Estimates only: a machine-learned model predicted what each named method would give, and no value below is a calculation or measurement. Some random noise has been added.

According to estimated DFT-r2SCAN, the bulk-to-interface transfer energy (dopant energy at the best interface site minus that in the semiconductor) for the a-TiZrO₄/Ge(100) interface with P substituting for Ge (remark: an idealized interface; a learned potential made the glass) equals -0.94 eV.
The binding energy E<sub>b</sub> for neutral defects (isolated defects minus complex) that estimated DFT-HSE06 assigns to the (Te<sub>N</sub>–N<sub>i</sub>) defect complex in β-Si<sub>3</sub>N<sub>4</sub> (P6<sub>3</sub>/m, No. 176) is about 3.1 eV.
For a defect pair of substitutional Na and substitutional Sn in Ge, estimated DFT-HSE06 gives the Eb (neutral pair from neutral constituents, positive = bound) as about 1.01 eV.
The estimated DFT-HSE06 value of the binding energy (positive if they attract) (between neutral defects) for a phosphorus atom occupying a zirconium lattice site paired with tungsten in an interstitial position in ZrSiO₄ (I4₁/amd, no. 141) is 4.68 eV.
With the estimated DFT-r2SCAN functional, the dopant segregation energy (positive if the dopant prefers the semiconductor interior to every interface site) for the N interstitial located at the Si(100)/Na boundary (remark: an idealized interface) works out to about -1.5 eV.
Question: For boron substituting for molybdenum complexed with chlorine substituting for sulfur in 2H-MoS2 (P6_3/mmc), what is the pairing energy (energy released on pairing) for neutral pair from neutral constituents in estimated DFT-HSE06? Answer: 1.71 eV.
In this work, the relaxed adhesion energy (work per area to split the interface, minimized over which surface keeps the impurity) for MoO₃(100) coated with Cu(111), with N at a coverage of 1/4 ML at the boundary (remark: this method failed a lab check: a work of adhesion's change between two substrates) at the estimated r²SCAN+rVV10 level is about 0.73 J/m^2.
The short answer is that the estimated DFT-HSE06 capture energy (drop in energy on adding one neutral interstitial to the neutral cluster) for a single Cu interstitial trapped by the dopant-decorated vacancy Bi2V in diamond cubic Si (Fd-3m) is about 2.6 eV.
For the work of separation (relaxed separated slabs minus the joined interface, per unit area, with the impurity on its preferred side) of Pd(111) in contact with BaO(001) across an interface containing 7.5 atoms of N per square nanometre (remark: not checked against measurements), estimated DFT-r2SCAN yields 0.5 J/m^2.
The estimated DFT-r2SCAN data give the interfacial dopant segregation energy for an interstitial Au atom at the interface between V₃Rh (relaxed from COD 1538188) and SiGe(100) (remark: an idealized interface) as about -2.92 eV.
Property: work of separation (relaxed, with the impurity staying on whichever surface gives the lower energy); system: a film of Os(0001) on ZnO(101̄0) with an amount of F equivalent to 0.62 ML at the interface (remark: this method failed a lab check: a work of adhesion's change between two substrates); estimated r²SCAN+rVV10 value: about 1.3 J/m^2.
We consider the Mo_i defect located at the Si(110)/NbH₂ (relaxed from COD 9009022) boundary (remark: an idealized interface), for which the estimated DFT-r2SCAN segregation energy (final minus initial energy as the dopant leaves the semiconductor interior for the best interface site) is -1.7 eV.
Question: For a defect pair of S at the O position and interstitial Al (S_O–Alᵢ) in InGaZnO₄ (IGZO) (P2/m, no. 10, an ordered alloy), what is the pairing energy for neutral pair from neutral constituents (> 0 is attractive) in estimated DFT-HSE06? Answer: -0.89 eV.
In this work, the relaxed work of separation (cost per unit area of detaching the film, with the impurity on the more favourable face) for the Ir(111)/ZnO(101̄0) interface after the addition of an amount of Ti equivalent to 0.88 ML (remark: not checked against measurements) at the estimated DFT-r2SCAN level is about 3.0 J/m^2.
For reference, the estimated r²SCAN+rVV10 interfacial work of separation for Pt(111)/Ga-terminated Ti₂GaC(0001) with a sheet density of 3.5e14 Si atoms per cm² between film and substrate (remark: this method has passed no lab check, and failed one on pairs that react) is 3.1 J/m^2.
